Neither calculated nor measured, every value below is a machine-learned model's estimate of what the named method would find. Some random noise has been added.

The attachment energy (one extra neutral interstitial joining a neutral cluster, positive if bound) for Ge (Fd-3m) containing an interstitial Zn atom attached to a monovacancy with four P substituted in its first shell, according to ML-estimated HSE06, is 3.61 eV.
Q: What is the ML-estimated HSE06 pairwise binding energy for the Zr-on-Ge substitution with an interstitial F atom as its nearest neighbour in Ge (Fd-3m) (remark: all defects neutral)? A: 2.1 eV.
Method: ML-estimated HSE06; property: binding energy (separated minus paired, all defects neutral); structure: W at a site normally held by Si and a vacancy on the Si sublattice side by side in SiGe; value: 2.63 eV.
As for the Sn(100)-on-RuB2(210) (ruthenium diboride structure) interface carrying a sheet density of 2.6e14 H atoms per cm² (remark: not checked against measurements), the impurity-modified work of separation with ML-estimated r2SCAN comes out at 1.0 J/m².
The ML-estimated r2SCAN+rVV10 prediction for the interfacial work of separation of NiAl(110)/Hf-ended SrHfO3(101) (orthorhombic perovskite structure) with 12.1 atoms/nm² of H between film and substrate (remark: this method failed a lab check: a work of adhesion's change between two substrates) is 0.9 J/m².
The short answer is that the ML-estimated r2SCAN interfacial segregation energy (energy at the preferred interface site, taking the semiconductor interior as zero) for a single Al atom replacing Si at the amorphous Al0.6Si0.4O1.7/Si(001) interface (remark: an idealized interface; a learned potential made the glass) is -0.7 eV.
Our ML-estimated HSE06 estimate of the total binding energy for the vacancy-dopant cluster Zn3GeV in silicon (remark: all defects neutral) is about 6.0 eV.
The ML-estimated HSE06 prediction for the trap binding energy (last interstitial only, all species neutral, positive if trapped) of the W_i defect held at a monovacancy with three As substituted in its first shell in silicon is 1.91 eV.
Going by ML-estimated r2SCAN, the relaxed work of separation (impurity left on the energetically preferred surface) for the Ru(0001)/rutile-type RuO2(101) junction incorporating 9.3e14 atoms/cm² of Si (remark: not checked against measurements) should be about 2.96 J/m².
For the Cr interstitial sitting between the Pb (fcc) film and the Si(111) surface (remark: an idealized interface), ML-estimated r2SCAN gives the minimum segregation energy (interface minus semiconductor interior, at the most favourable site) as -0.6 eV.
Going by ML-estimated r2SCAN, the interface segregation energy (lowest-energy interface site minus semiconductor bulk site) for B on the Si sublattice at the Si(110) face beneath a layer of Sn (remark: an idealized interface) should be -0.89 eV.
If ML-estimated r2SCAN is used for a single Al interstitial at the interface of SiGe(110) with an overlayer of PtSi (MnP type) (remark: an idealized interface), the resulting segregation energy per dopant atom is about -3.12 eV.
For a system consisting of the Cr_i defect with one Fe atom in an interstitial position as its nearest neighbour in α-quartz SiO2, the ML-estimated HSE06 pair dissociation energy (energy needed to split the neutral pair into isolated neutral defects) is 2.0 eV.
As for an interstitial Li atom next to one Mn atom in place of a host Hf atom in monoclinic HfO2, the neutral complex binding energy with ML-estimated HSE06 comes out at 5.1 eV.
As for Mg occupying one Y site adjacent to interstitial Au in bixbyite Y2O3, the pair stabilization energy (energy saved by combining two neutral defects into a neutral complex) with ML-estimated HSE06 comes out at 2.2 eV.
The work of separation (relaxed separated slabs minus the joined interface, per unit area, with the impurity on its preferred side) obtained with ML-estimated r2SCAN+rVV10 for Au(001) on Ga2O3(010) (β-gallia structure) with 11.6 atoms of B per square nanometre trapped beneath the film (remark: this method failed a lab check: a work of adhesion's change between two substrates) is 2.3 J/m².
Evaluating the relaxed film-substrate work of separation for a film of Sn(100) on YF3(001) (β-YF3 structure) with 10.3 atoms/nm² of H at the interface (remark: not checked against measurements) with ML-estimated r2SCAN gives 0.0 J/m².
